Crystal & Symmetry & Case & Theory & Remark & (+/0) CTL below the CBM [eV] \\
\hline
Ca$_2$In$_6$O$_{12}$Ra & P-6, No. 174 & Ra-site Sn (Sn$_\text{Ra}$) & ML-HSE & further charges may be stable & 1.35 \\
scheelite-type calcium selenate & - & O-site Cl (Cl$_\text{O}$) & ML-DD-RSH-CAM & further charges may be stable & 3.35 \\
ordered In$_{0.5}$Ga$_{0.5}$N & Pmc2$_1$, No. 26 & In-site Ge (Ge$_\text{In}$) & ML-HSE & further charges may be stable & 0.02 \\
HLaMgS & P2$_1$/c, No. 14 & H-site F (F$_\text{H}$) & ML-r2SCAN with HSE06 band edges & further charges may be stable & 0.28 \\
AgCo$_2$InTe$_4$ & I-42m, No. 121 & Co-on-Ag antisite (Co$_\text{Ag}$) & ML-HSE & further charges may be stable & 0.79 \\
CoInSb$_2$ & P-4m2, No. 115 & Sb-on-In antisite (Sb$_\text{In}$) & ML-r2SCAN+rVV10 with HSE06 band edges & further charges may be stable & 0.17 \\
OSr$_4$Te$_3$ & P-43m, No. 215 & native O interstitial (O$_\text{i}$) & ML-r2SCAN+rVV10 with HSE06 band edges & further charges may be stable & 2.51 \\
AgCuCdSiSe4 & I-4 & Cd on Ag's site & ML-r2SCAN+rVV10 with HSE06 band edges & further charges may be stable & 0.01 \\
BaPt2O3 & P41212 & interstitial O & ML-DD-RSH-CAM & further charges may be stable & 2.80 \\
zinc zirconate (ZnZrO$_3$) & R-3, No. 148 & Zn-on-Zr antisite (Zn$_\text{Zr}$) & ML-HSE & further charges may be stable & 4.63 \\
BeCu$_2$Se$_4$Si & I-42m, No. 121 & Si-site Nb (Nb$_\text{Si}$) & ML-HSE & further charges may be stable & 1.34 \\
sodium orthotantalate (Na$_3$TaO$_4$) & I-43m, No. 217 & native O interstitial (O$_\text{i}$) & ML-r2SCAN with HSE06 band edges & further charges may be stable & 4.96 \\
SSb$_2$Te$_2$ & R-3m, No. 166 & H interstitial (H$_\text{i}$) & ML-r2SCAN+rVV10 with HSE06 band edges & further charges may be stable & 0.02 \\
ClErMoO$_4$ & C2/m, No. 12 & Cl-site S (S$_\text{Cl}$) & ML-r2SCAN with HSE06 band edges & further charges may be stable; 4f levels left out & 1.52 \\
Ba$_2$C$_2$O$_{15}$Te$_2$V$_2$ & P-1, No. 2 & C-site Co (Co$_\text{C}$) & ML-r2SCAN with HSE06 band edges & further charges may be stable & 3.42 \\
CuMnNaSe$_2$ & P3m1, No. 156 & Cu-site Mg (Mg$_\text{Cu}$) & ML-HSE & further charges may be stable & 0.05 \\